{"formula": "samarium manganese indium oxide (SmMn8InO16)", "sg": "Pc, monoclinic", "xc": "ML-hybrid DFT (HSE06)", "remark": "4f levels left out", "estimated band gap [eV]": 1.67}
{"formula": "AuCrS4", "sg": "P2/m", "xc": "ML-DFT (r2SCAN)", "remark": "without LO-TO splitting", "top optical phonon [cm⁻¹]": 426}
{"formula": "amorphous Be95La5 oxynitride with 26% N", "xc": "an ML model of a learned potential", "density [g/cm³]": 3.34}
{"formula": "calcium hafnium zirconium oxide (Ca2HfZrO6)", "sg": "P4_2/n, tetragonal", "case": "at T = 300 K", "xc": "ML-DFT (r2SCAN)", "isotopically pure lattice thermal conductivity [W/(m K)]": 2.72}
{"formula": "barium bismuth tin oxide (Ba4BiSnO8)", "sg": "Cmmm, orthorhombic", "case": "Bi/Sn site exchange, charge: 0", "xc": "ML-DFT (r2SCAN)", "energy to exchange two nearby atoms [eV]": 0.23}
{"formula": "lithium copper antimonide (Li2CuSb)", "sg": "Cmcm, orthorhombic", "case": "(0 0 1) slab", "xc": "ML-DFT (r2SCAN)", "work function [eV]": 3.73}
{"formula": "glassy SiC0.156N0.406 (ρ = 2.563 g/cm³)", "xc": "ML-r2SCAN+rVV10", "remark": "a learned potential made the glass", "Young's modulus [GPa]": 170}
{"formula": "beryllium in platinum at 600 K", "xc": "ML-DFT (r2SCAN)", "free energy of segregation to grain boundaries [eV]": -0.39}
{"formula": "glassy AsTeS (atomic ratio As:Te:S = 32:62:6)", "xc": "ML-r2SCAN+rVV10", "remark": "a learned potential made the glass", "formation energy [eV/atom]": 0.11}
{"formula": "hafnium tin tungsten oxide (HfSn7W2O15)", "sg": "C2, monoclinic", "xc": "ML-hybrid DFT (HSE06)", "estimated band gap [eV]": 2.61}
{"formula": "palladium indium telluride (PdInTe)", "sg": "Pmn2_1, orthorhombic", "xc": "ML-hybrid DFT (HSE06)", "estimated band gap [eV]": 0.00}
{"formula": "Sr2GeO2Se2", "sg": "C2/m, monoclinic", "xc": "ML-DFT (r2SCAN)", "mean electron mass [electron masses]": 0.47}
{"formula": "CsRbZn2Sb2", "sg": "P-3m1", "xc": "ML-r2SCAN+rVV10", "bulk modulus [GPa]": 28.7}
{"formula": "intermetallic YRh2Hg", "sg": "P4/mmm, tetragonal", "case": "(1 1 2) slab", "xc": "an ML model of the study of adsorption in HSE06 (starting from r2SCAN's structures)", "adsorption energy of O by HSE06 [eV]": -0.22}
{"formula": "InGeO", "sg": "Fm-3m", "xc": "ML-DFT (r2SCAN)", "energy of formation [eV per atom]": -0.83}
{"formula": "BaSO4 (100)–Sn (100) interface", "xc": "ML-r2SCAN+rVV10 with HSE06 band edges", "electron barrier [eV]": 3.23}